All values below are estimates from a machine-learned model of what the named method would give, not calculations or measurements. Some random noise has been added.

With the estimated HSE06 functional, the pair stabilization energy (energy saved by combining two neutral defects into a neutral complex) for InGaZnO4 containing the Be-on-Zn substitution and an extra Hf atom between lattice sites as nearest neighbours works out to 0.92 eV.
Estimated HSE06 puts the complex binding energy (sum of the two neutral formation energies minus that of the neutral pair) for a single Zr interstitial and one Bi atom in place of a host B atom in adjacent positions in the zinc-blende BAs lattice at -0.2 eV.
This section concerns ZnO containing substitutional Ga on the Zn site and Zn at an interstitial site as nearest neighbours, whose binding energy (neutral pair relative to its separate neutral parts, positive if bound) in estimated HSE06 is about -0.1 eV.
The neutral-pair binding energy (positive when the pair is more stable than its separate neutral parts) that estimated HSE06 assigns to a complex of Ru at an interstitial site and Pd at an interstitial site at nearest-neighbour separation in rutile GeO2 is about 0.8 eV.
